# Machine-learning estimates

the NiAs2–Ga2AsP (001) interface was studied in ML-r2SCAN with HSE06 band edges (remark: this method failed a lab check), where its n-type Schottky barrier height equals 1.2 eV.
the NbC–Si (100) interface, with interfacial Ga was studied in ML-r2SCAN with HSE06 band edges (remark: this method failed a lab check), where its n-type Schottky barrier height equals 0.4 eV.
the CoSi2–β-Ga2O3 (100) interface was studied in ML-r2SCAN with HSE06 band edges (remark: this method failed a lab check), where its n-type Schottky barrier height equals 0.4 eV.
Within ML-r2SCAN with HSE06 band edges, the ScNi5–O-terminated diamond (111) interface (remark: this method failed a lab check) is found to have an n-type Schottky barrier height of 4.2 eV.
Within ML-r2SCAN with HSE06 band edges, the ScRu–InAlAs2 (001) interface (remark: this method failed a lab check) is found to have an n-type Schottky barrier height of 0.4 eV.
Within ML-r2SCAN with HSE06 band edges, IrSn on GaN(0001) (remark: this method failed a lab check) is found to have an n-type Schottky barrier height of 1.0 eV.
Within ML-r2SCAN with HSE06 band edges, the ScIr–Ge (100) interface (remark: this method failed a lab check) is found to have an n-type Schottky barrier height of 0.3 eV.
MnCoSi on SiGe(110) was studied in ML-r2SCAN with HSE06 band edges (remark: this method failed a lab check), where its n-type Schottky barrier height equals 0.6 eV.
Within ML-r2SCAN with HSE06 band edges, the Sc3RuC4–Si (110) interface, with interfacial Pt (remark: this method failed a lab check) is found to have an n-type Schottky barrier height of 0.5 eV.
the ScPd2Ga–diamond (110) interface was studied in ML-r2SCAN with HSE06 band edges (remark: this method failed a lab check), where its n-type Schottky barrier height equals 4.3 eV.
the HfNi2Ga–AlP (001) interface was studied in ML-r2SCAN with HSE06 band edges (remark: this method failed a lab check), where its n-type Schottky barrier height equals 0.6 eV.
Within ML-r2SCAN with HSE06 band edges, CuS on GaAs(001) (remark: this method failed a lab check) is found to have an n-type Schottky barrier height of 0.8 eV.
Within ML-r2SCAN with HSE06 band edges, ScPd2Ga on Si(111) (remark: this method failed a lab check) is found to have an n-type Schottky barrier height of 0.4 eV.
Within ML-r2SCAN with HSE06 band edges, the Mo3Si–O-terminated diamond (110) interface (remark: this method failed a lab check) is found to have an n-type Schottky barrier height of 3.4 eV.
Within ML-r2SCAN with HSE06 band edges, Pt3Ga on GaAs(110) (remark: this method failed a lab check) is found to have an n-type Schottky barrier height of 0.7 eV.
Within ML-r2SCAN with HSE06 band edges, the IrGe–ZnO (0001) interface (remark: this method failed a lab check) is found to have an n-type Schottky barrier height of 0.1 eV.
Within ML-r2SCAN with HSE06 band edges, the LaZn5–Si (111) interface, with interfacial Ir (remark: this method failed a lab check) is found to have an n-type Schottky barrier height of 0.4 eV.
the Ti2Pd–Si (100) interface, with interfacial Be was studied in ML-r2SCAN with HSE06 band edges (remark: this method failed a lab check), where its n-type Schottky barrier height equals 0.4 eV.
the TaB2–4H-SiC (0001) interface was studied in ML-r2SCAN with HSE06 band edges (remark: this method failed a lab check), where its n-type Schottky barrier height equals 0.3 eV.
Within ML-r2SCAN with HSE06 band edges, the Ti3SiC2–GaN (0001) interface (remark: this method failed a lab check) is found to have an n-type Schottky barrier height of 1.4 eV.
Within ML-r2SCAN with HSE06 band edges, HfGa3 on Ge(001) (remark: this method failed a lab check) is found to have an n-type Schottky barrier height of 0.5 eV.
the Ca5Ge3–diamond (110) interface was studied in ML-r2SCAN with HSE06 band edges (remark: this method failed a lab check), where its n-type Schottky barrier height equals 4.0 eV.
the V2C–ZnS (110) interface was studied in ML-r2SCAN with HSE06 band edges (remark: this method failed a lab check), where its n-type Schottky barrier height equals 1.1 eV.
the Zr3Ir–GaAs (110) interface was studied in ML-r2SCAN with HSE06 band edges (remark: this method failed a lab check), where its n-type Schottky barrier height equals 0.5 eV.
the ZrNi2Si2–AlGaAs2 (001) interface was studied in ML-r2SCAN with HSE06 band edges (remark: this method failed a lab check), where its n-type Schottky barrier height equals 1.0 eV.
Within ML-r2SCAN with HSE06 band edges, the ZrZn2–ZnO (000-1) interface (remark: this method failed a lab check) is found to have an n-type Schottky barrier height of 0.2 eV.
ScNiSi on Ge(110) was studied in ML-r2SCAN with HSE06 band edges (remark: this method failed a lab check), where its n-type Schottky barrier height equals 0.4 eV.
Within ML-r2SCAN with HSE06 band edges, PdCu on 4H-SiC(0001) (remark: this method failed a lab check) is found to have an n-type Schottky barrier height of 1.6 eV.
Within ML-r2SCAN with HSE06 band edges, NbNi3 on F-terminated diamond(110) (remark: this method failed a lab check) is found to have an n-type Schottky barrier height of 0.9 eV.
the LaSn3–4H-SiC (0001) interface was studied in ML-r2SCAN with HSE06 band edges (remark: this method failed a lab check), where its n-type Schottky barrier height equals 1.3 eV.
MgCu2 on 3C-SiC(001) was studied in ML-r2SCAN with HSE06 band edges (remark: this method failed a lab check), where its n-type Schottky barrier height equals 0.5 eV.
Within ML-r2SCAN with HSE06 band edges, the HfGe2–ZnO (10-10) interface (remark: this method failed a lab check) is found to have an n-type Schottky barrier height of -0.4 eV.